crystal  theory  remark  electron injection barrier [eV]
monolayer SnS on Ru(0001)  ML-r²SCAN+rVV10 with HSE06 band edges  this method failed a lab check  0.8
Cd(10-10)–1L-MoSSe (Se side down) interface  ML-r²SCAN+rVV10 with HSE06 band edges  this method failed a lab check  0.7
PtTe2–1L-Bi2Te3 interface  ML-r²SCAN+rVV10 with HSE06 band edges  this method failed a lab check  -0.6
Ir(110)–1L-TiS3 interface  ML-r²SCAN+rVV10 with HSE06 band edges  this method failed a lab check  0.2
monolayer SnSe2 on Cu(100)  ML-r²SCAN+rVV10 with HSE06 band edges  this method failed a lab check  0.1
monolayer MoS2 on Fe(110)  ML-r²SCAN+rVV10 with HSE06 band edges  this method failed a lab check  0.8
CoSi2(111)–1L-SnO interface  ML-r²SCAN+rVV10 with HSE06 band edges  this method failed a lab check  1.6
NbC(100)–1L-GaSe interface  ML-r²SCAN+rVV10 with HSE06 band edges  this method failed a lab check  0.4
Ti(0001)–1L-PtS2 interface  ML-r²SCAN+rVV10 with HSE06 band edges  this method failed a lab check  2.0
HfN(100)–1L-Bi2Se3 interface  ML-r²SCAN+rVV10 with HSE06 band edges  this method failed a lab check  -0.9
RhTe2–1L-MoSe2 interface  ML-r²SCAN+rVV10 with HSE06 band edges  this method failed a lab check  1.0
Hf(10-10)–1L-ZrSe2 interface  ML-r²SCAN+rVV10 with HSE06 band edges  this method failed a lab check  0.4